crystal  functional  predicted band gap E_g of the first layer [eV]
In0.625Al0.375As0.625Sb0.375–InxGa1−xSb (x = 0.25) heterointerface on InP(001)  ML-HSE06+SOC  0.79
InAs–In0.6875Al0.3125As0.75Sb0.25 heterointerface on InP(001)  ML-HSE06+SOC  0.324
In0.0625Al0.9375As0.3125P0.6875/In0.1875Al0.75Ga0.0625As0.9375Sb0.0625 on Si(110)  ML-HSE06+SOC  1.65
GaSb/In0.5Ga0.5As0.75Sb0.25 on InAs(001)  ML-HSE06+SOC  0.61
Si/Al0.5Ga0.5As0.4375P0.5625 on GaAs0.875P0.125(001)  ML-HSE06+SOC  0.81
InP/CdS0.5Se0.5 on GaAs(001)  ML-HSE06+SOC  1.42
In0.8125Ga0.1875As/In0.375Al0.25Ga0.375As on InP(110)  ML-HSE06+SOC  0.442
InxGa1−xAs (x = 0.375)–In0.5625Al0.25Ga0.1875P heterointerface on GaAs(110)  ML-HSE06+SOC  0.84
In0.5625Ga0.4375As0.5625P0.4375–Al0.5625Ga0.4375As0.25Sb0.75 heterointerface on GaAs(001)  ML-HSE06+SOC  1.15
InP1−xSbx (x = 0.25)–AlAs1−xSbx (x = 0.4375) heterointerface on AlSb(110)  ML-HSE06+SOC  0.364
ZnSe1−xTex (x = 0.625)–GaAs1−xPx (x = 0.125) heterointerface on InP(001)  ML-HSE06+SOC  1.81
Al0.3125Ga0.6875P0.75Sb0.25–MgS heterointerface on GaAs(110)  ML-HSE06+SOC  1.64
AlxGa1−xSb (x = 0.625)–GaAs1−xSbx (x = 0.3125) heterointerface on GaSb(110)  ML-HSE06+SOC  1.23
In0.1875Al0.0625Ga0.75As–ZnxMg1−xSe (x = 0.9375) heterointerface on ZnSe(001)  ML-HSE06+SOC  1.13
In0.625Al0.375As0.5P0.5–Hg0.125Zn0.375Cd0.5Se0.5625Te0.4375 heterointerface on GaSb(110)  ML-HSE06+SOC  0.83
AlAs–In0.25Al0.5625Ga0.1875As heterointerface on GaAs(001)  ML-HSE06+SOC  1.97